Estimated by a model fitted to DFT

1. hexagonal La2O3 (P-3m1), Re on La's site next to Si on La's site: ML-estimated HSE06 binding energy (positive if they attract) (Re_La(-4) + Si_La(-1) → Re_La–Si_La(-5)) 0.3 eV
2. 4H-silicon carbide, Al–Zn defect pair (Al$_\text{Si}$–Zn$_\text{Si}$): ML-HSE06 binding energy (positive if they attract) (Al_Si(0) + Zn_Si(0) → Al_Si–Zn_Si(0)) 0.28 eV
3. WC-type tantalum nitride (No. 187), V$_\text{N}$-mediated Mn$_\text{N}$ diffusion: estimated r2SCAN migration barrier 4.69 eV
4. baddeleyite-type hafnium oxide, Lu–vacancy defect pair (Lu$_\text{Hf}$–V$_\text{Hf}$): ML-HSE06 (remark: shallow levels aren't counted) transition level above valence band (-1/-3) 2.18 eV
5. diamond (carbon), Sr–N defect pair (Sr$_\text{C}$–N$_\text{i}$): estimated HSE06 binding energy (positive if they attract) (Sr_C(0) + N_i(0) → Sr_C–N_i(0)) 3.71 eV
6. zincblende zinc telluride (No. 216), As hopping between interstitial positions, singly positive: estimated HSE06 migration barrier 0.47 eV
7. C54 titanium disilicide (No. 70), V$_\text{Si}$-mediated Mo$_\text{Si}$ diffusion: ML-r2SCAN migration barrier 1.54 eV
8. beta-gallium oxide, Be–Se defect pair (Be$_\text{Ga}$–Se$_\text{O}$): ML-predicted HSE06 binding energy (positive if they attract) (Fermi level at the host's own trapped hole's level) 2.05 eV
9. cubic gallium arsenide, Cl–Mg defect pair (Cl$_\text{As}$–Mg$_\text{Ga}$): surrogate HSE06 (remark: shallow levels aren't counted) transition level above valence band (+1/-1) 1.23 eV
10. cubic BAs (F-43m), interstitial N next to interstitial Ni: ML-HSE06 (remark: shallow levels aren't counted) transition level above valence band (0/-1) 0.63 eV
11. wurtzite AlN (P63mc), Cl on N's site next to interstitial K: surrogate HSE06 binding energy (positive if they attract) (Fermi level at mid-gap) -1 eV
12. zincblende zinc selenide (No. 216), Mo hopping between interstitial positions, doubly positive: estimated r2SCAN migration barrier 0.95 eV
13. antiferrodistortive strontium titanate, C–Hf defect pair (C$_\text{Ti}$–Hf$_\text{Sr}$): ML-HSE06 binding energy (positive if they attract) (between neutral defects) 0.32 eV
14. cubic aluminum arsenide, Cd–Na defect pair (Cd$_\text{Al}$–Na$_\text{Al}$): ML-HSE06 binding energy (positive if they attract) (Cd_Al(-1) + Na_Al(0) → Cd_Al–Na_Al(-1)) 0.12 eV
15. cubic indium oxide, Ga–vacancy defect pair (Ga$_\text{O}$–V$_\text{O}$): ML-predicted HSE06 binding energy (positive if they attract) (Ga_O(-1) + v_O(+2) → Ga_O–v_O(+1)) 1.58 eV
16. wurtzite ZnO (P63mc), Ga on Zn's site next to Si on O's site: ML-predicted HSE06 binding energy (positive if they attract) (Ga_Zn(+1) + Si_O(+4) → Ga_Zn–Si_O(+5)) -1.53 eV